Approximate values: calculated results with some random noise added.

Note that the approximate DFT-r2SCAN migration barrier along [0 0 1] for Au migration by the interstitial mechanism in TiO2 (P42/mnm, rutile, charge +1) is about 0.4 eV.
Next is Cd substituting for Al, Ga or In at the In₀.₅Al₀.₅P/In₀.₅Ga₀.₅P(001) interface (1.55 × 10¹⁴ atoms per square centimeter), where approximate DFT-r2SCAN puts the interface segregation energy with respect to a bulk-like site in In₀.₅Ga₀.₅P at 0.04 eV.
Turning to the copper interstitial at the interface between AlAs and the GaAs(001) substrate (1.56 × 10¹⁴ atoms per square centimeter), the approximate DFT-r2SCAN solute energy within AlAs referenced to that within GaAs amounts to about -0.2 eV.
Question: For a TeO₂/MgAl₂Se₄ heterobilayer (remark: this method failed a lab check: barrier for holes), what is the valence band offset Ev(MgAl₂Se₄) − Ev(TeO₂) in approximate r²SCAN+rVV10 with HSE06 band edges? Answer: about 1.0 eV.
If you need the energy barrier for migration within the (0 0 1) plane for Co migration by the interstitial mechanism in La2O3 (P-3m1, hexagonal, charge +1, unpaired electrons: 2), approximate DFT-HSE06 gives 1.12 eV.
Turning to a nearest-neighbor C_Si–C_Si pair in zinc-blende SiGe (F-43m, long-range-ordered alloy) (remark: C_Si–C_Si can rearrange into a lower defect; C_Si(0) can rearrange into a lower defect), the approximate DFT-HSE06 pairing energy for EF at the VBM (isolated defects minus complex) amounts to -0.1 eV.
Next is diffusion of interstitial As in bulk 2H-MoS₂ (P6₃/mmc, q=+1, unpaired electrons: 2) (remark: r2SCAN's barrier changed by -0.21 eV from the smaller supercell to the larger, so it may not be converged in the cell's size; If the spin changes on the way, to 0 unpaired electrons, the barrier in r2SCAN could be as low as 0.26 eV; If the spin changes on the way, to 0 unpaired electrons, the barrier in HSE06 could be as low as 0.18 eV), where approximate DFT-r2SCAN puts the energy barrier for migration within the (0 0 1) plane at about 0.4 eV.
Note that the approximate r²SCAN (VASP, relaxed) change in electron barrier height (ΔΦB,n) for substitutional Se on Si site 4 (1 Co and 4 Si neighbors) in layer 2 of the a-Co₀.₅₀Si₀.₅₀/Si interface (sample 2) is -0.48 eV.
In this work, the pairing energy for neutral defects (isolated defects minus complex) for a nearest-neighbor Be_Ga–V_Ga pair in GaAs (gallium arsenide) (remark: Be_Ga–v_Ga(0) can rearrange into a lower defect; the host may rearrange around Be_Ga–v_Ga(0); Be_Ga–v_Ga can rearrange into a lower defect; v_Ga can rearrange into a lower defect) at the approximate DFT-HSE06 level is 0.69 eV.
What does approximate DFT-r2SCAN give for the metastable ε(2+/+) − Ev of a nearest-neighbor O_P–Sn_In pair in InP (indium phosphide)? 0.4 eV.
Next is a nearest-neighbor Sc_Zr–Hᵢ pair in baddeleyite (ZrO₂), where approximate DFT-HSE06 puts the Ec − ε(+/0) at 4.6 eV.
For diffusion of W-site Ge via W vacancies in W, the approximate DFT-r2SCAN Eb (solute–vacancy, positive = attractive) is 0.6 eV.
The approximate DFT-HSE06 value of the pairing energy for neutral defects (isolated defects minus complex) for a nearest-neighbor P_Te–Hᵢ pair in ZnTe (zinc telluride) is about 2.57 eV.
Within the approximate r²SCAN+rVV10 with HSE06 band edges approximation, the valence band offset Ev(HfSeS) − Ev(PtSeS) for a PtSeS/HfSeS heterobilayer (remark: this method failed a lab check: barrier for holes) takes the value 0.62 eV.
For B migration by the interstitial mechanism in Si2N2O (Cmc21, orthorhombic, charge -1), we find the approximate DFT-r2SCAN energy barrier for migration within the (0 0 1) plane to be 3.43 eV.
